Estimated by a model fitted to DFT

Formula  Space group  System  Theory  Remark  Transition level ε(+1/0) measured down from the CBM [eV]
HfO2  Pca21  Lu on Hf's site next to Sr on Hf's site  ML-predicted HSE06  shallow levels aren't counted  5.5